Values estimated by a neural network for real and hypothetical materials

| Crystal | Symmetry | System | Method | Remark | Result |
|---|---|---|---|---|---|
| Y3Se4 | I-43d, no. 220 | - | ML-r2SCAN+rVV10 | - | r.m.s. Fermi speed 2.61 ×10⁵ m/s |
| TlH3 | R-3c, no. 167 | temperature: 300 K | ML-r2SCAN | - | κ_ph ∥ c 2.78 W/m·K |
| Sr2Au4GeSn3 | P-421m | - | ML-r2SCAN | - | ε′(633 nm) -5.5 |
| CaZn15S16 | P3m1, no. 156 | - | ML-r2SCAN | - | Young's modulus E 83 GPa |
| TcSSe | P213, no. 198 | - | ML-r2SCAN | - | highest LO phonon frequency at Γ 396 cm^-1 |
| Sr2Pd6BAs | R-3m, no. 166 | - | ML-r2SCAN | - | ρλ 24.2 ×10⁻¹⁶ Ω m² |
| CaSc5Zn4 | P4/mmm | - | ML-r2SCAN | - | imaginary part of the interband dielectric function at 1 eV 22.1 |
| zinc silicon diarsenide | I-42d, no. 122 | Tm incorporated on the Zn sublattice | ML-HSE06 | further charges may be stable; 4f levels left out | (+/0) thermodynamic transition level below the conduction band edge 0.13 eV |
| americium(III) bromide | P63/m, no. 176 | - | ML-r2SCAN shifted to the HSE06 gap | - | real part of the complex refractive index at 589 nm 2.21 |
| amorphous W81Ta19 oxide | - | - | ML-r2SCAN+rVV10 | a learned potential made the glass | mean bond length 1.875 Å |
| Sr5Si3O | P63/mcm, no. 193 | - | ML-r2SCAN | - | imaginary part of the interband dielectric function at 0.5 eV 12.0 |
| ordered In0.5Al0.5YO3 | R-3, no. 148 | - | ML-r2SCAN | - | band gap pressure coefficient 50 meV/GPa |
| Ba2CuGe2O7 | P-421m, no. 113 | - | ML-r2SCAN+U shifted to the HSE06 gap | - | ν_d 38.1 |
| Ag2Nb3Na3O12 | C2/c | - | ML-r2SCAN+U and HSE06 | - | I_IR of the strongest band 3566 km/mol |
| Fr3ErH12Ir2 | P-1, no. 2 | - | ML-r2SCAN | 4f levels left out | predicted direct-gap volume deformation potential a_V -1.16 eV |
| NdRu2Sn2 | I4/mmm, no. 139 | - | ML-r2SCAN | - | figure of merit ρλ along the optimal transport axis 12.1 ×10⁻¹⁶ Ω m² |